# Values estimated by a neural network for possibly hypothetical materials

crystal  space group  case  theory  remark  result
Zr₂N  I4₁/amd  -  ML-r2SCAN+rVV10  -  B0 178 GPa
Na₂O (111) [Fm3̄m]/La₂Zr₂O₇ (110) [Fd3̄m] stack  -  -  ML-r2SCAN+rVV10 with HSE06 band edges  -  barrier height for holes going from Na₂O to La₂Zr₂O₇ 1.2 eV
Nb₃Br₆F (010)  Cmce  -  ML-r2SCAN+rVV10  -  ionization potential (IP) 5.3 eV
ordered Hg₀.₂Zn₀.₈S  Cm  V_Zn migration, ion charge: 2, path: the easiest  ML-HSE06 on a learned potential's paths  -  migration barrier 1.2 eV
indium-arsenic-tellurium-selenium glass (16 at.% In, 43 at.% As, 8 at.% Te and 33 at.% Se)  -  -  ML-r2SCAN with HSE06's shift  a learned potential made the glass; this method failed a lab check  predicted Eg (Tauc) 1.0 eV
InAs/GaAsSb (Sb content 43.75%) interface on a (001) InAs substrate  -  -  ML-HSE06 with spin–orbit coupling  this method failed a lab check  barrier height for electrons going from InAs to GaAs₀.₅₆₂₅Sb₀.₄₃₇₅ 0.4 eV
I4/mmm Sm2O2Te(101) on Fm-3m PbTe(110)  -  -  ML-r2SCAN+rVV10 with HSE06 band edges  4f levels left out  barrier height for holes going from Sm₂O₂Te to PbTe 0.0 eV
Sc₃AlB (310)  Pm3̄m  -  ML-r2SCAN  -  vacuum work function 3.3 eV
ordered LaIn₀.₅Ga₀.₅GePt₄  P2₁  -  ML-r2SCAN  -  B0 147 GPa
Ca₂Nb₂O₇  Cmcm  -  ML-r2SCAN  -  heat of formation -3.2 eV atom⁻¹
Th₃Fe₂Ge₄  Fd3̄m  neutral vacancy on the Th sublattice, Th-rich growth conditions  ML-r2SCAN  -  energy of formation 3.2 eV
amorphous As27Nb32Te41  -  -  ML-r2SCAN+rVV10  a learned potential made the glass  Young's modulus 41 GPa
BaInCoF₅  P1  -  ML-r2SCAN, quasi-harmonic to first order  -  αV/3 at 300 K (r2SCAN) 23 10⁻⁶/K
Ba₂InO₃F (001)  P4/nmm  from the bulk band edges  ML-HSE06  -  ionization potential (IP) 4.1 eV
La2FeCo2Si4Ir5  I-4m2  (110) surface  ML-r2SCAN  -  vacuum work function 3.7 eV
BiPbNi₂O₆  R3  -  ML-r2SCAN+U  -  plasma energy 1.3 eV
PtO₂  Fd3̄m  absolute temperature 300 K  ML-r2SCAN  -  phonon thermal conductivity of the isotopically pure crystal 92 W/(m·K)
monolayer HfS2 on Pb(111)  -  -  ML-r2SCAN+rVV10 with HSE06 band edges  this method failed a lab check  n-type barrier height 0.3 eV
C₁₅H₂₄N₂O₄  P1  -  ML-r2SCAN+rVV10  -  modulus of rigidity (G) 6 GPa
Cd₂RuCl₆  Pnnm  -  ML-r2SCAN+rVV10  -  heat of formation -1.1 eV atom⁻¹
CsFe₃V₂O₁₀ (112̄0)  R3  -  ML-r2SCAN+U  -  γ_surf 0.6 J/m²
SiO₂  I4̄2d  H interstitial  ML-r2SCAN with HSE06 band edges  further charges may be stable  trap level Et − Ev (0/+1) 5.0 eV
Li₇PaO₆  P1  -  ML-r2SCAN  -  hole effective mass mh* 3.1 m₀
Si₄SnSe₂O₁₃  Pna2₁  -  ML-HSE06  -  predicted energy gap 4.8 eV